compound & symmetry & system & theory & E_surf [J m⁻²] \\
\hline
OFeGe2(021) surface & P21 & - & ML-r2SCAN meta-GGA & 0.58 \\
Zr2Sn3(010) surface & Fdd2 & - & ML-r2SCAN meta-GGA & 1.07 \\
Ba2TiV3S4N3 & P21 & (101) surface & ML-r2SCAN meta-GGA & 0.72 \\
Y2GaGe3 & Pnma & (101) surface & ML-DFT (PBEsol) & 0.95 \\
Cu4Te3Se & P-43m & (210) surface & ML-r²SCAN+rVV10 & 0.54 \\
ordered Ba1.75Sr0.25AgPd(201) surface & P-4 & - & ML-r2SCAN meta-GGA & 0.47 \\
HfZn13Rh2(13-1) surface & Cm & - & ML-r2SCAN meta-GGA & 1.30 \\
Sr2PaP3(11-2) surface & C2/c & - & ML-r²SCAN+rVV10 & 0.80 \\
In2TiO5(112) surface & I41/amd & - & ML-r2SCAN meta-GGA & 1.00 \\
LuYO3(001) surface & Pnma & - & ML-r2SCAN meta-GGA & 1.39 \\
Sc2CdO(0001) surface & R-3m & - & ML-DFT (PBEsol) & 1.28 \\
La3MnO(110) surface & Fdd2 & - & ML-DFT (PBEsol) & 0.87 \\
BaLaAgSeS2(11-23) surface & R3m & - & ML-r2SCAN meta-GGA & 0.52 \\
YAgSn(0001) surface & P-62m & - & ML-r2SCAN meta-GGA & 1.31 \\
Na2GeO3 & Cc & (22-1) surface & ML-r²SCAN+rVV10 & 0.90 \\
HfMo5N6 & P63/mcm & (0001) surface & ML-DFT (PBEsol) & 2.42 \\